Surrogate-model predictions

| Formula | Method | Remark | Work of separation [J m⁻²] |
|---|---|---|---|
| CsAgO(100) (I4/m) covered by B6As(01-12) (R-3m) | ML-estimated r²SCAN+rVV10 | - | 1.13 |
| KErTe2(0001) (R-3m) covered by AgAlTe2(101) (I-42d) | ML-estimated r²SCAN+rVV10 | - | 0.27 |
| Pd(100) (Fm-3m) covered by HgIn(10-14) (R-3m) | ML-estimated r²SCAN+rVV10 | - | 3.13 |
| Co(0001) (P63/mmc) covered by Ti2InN(0001) (P63/mmc) | ML-estimated r²SCAN+rVV10 | - | 5.39 |
| Fm-3m YSe(100) on Cmcm ZrSi(001) | ML-estimated r²SCAN+rVV10 | - | 1.27 |
| CsH(100) (Fm-3m) covered by SrGa4(101) (I4/mmm) | ML-estimated r²SCAN+rVV10 | this method failed a lab check: work of separation | 0.81 |
| Fd-3m Si(110) on Fm-3m Rb2O(110) | ML-estimated r²SCAN+rVV10 | - | 1.42 |
| GeTe(11-20) (R3m) covered by TbTe(100) (Fm-3m) | ML-estimated r²SCAN+rVV10 | this method failed a lab check: work of separation | 0.81 |